{"formula": "ZnInAsSe", "sg": "R3m", "case": "F on the Se site, in the growth limit that most favours this defect", "xc": "ML-r2SCAN+rVV10 with HSE06 band edges", "remark": "further charges may be stable", "formation energy with Fermi level at valence band top (charge +1) [eV]": 0.52}
{"formula": "InSb", "sg": "F-43m", "case": "Sn on the In site, in the growth limit that most favours this defect", "xc": "ML-r2SCAN+rVV10 with HSE06 band edges", "remark": "further charges may be stable", "formation energy with Fermi level at valence band top (charge +1) [eV]": -0.11}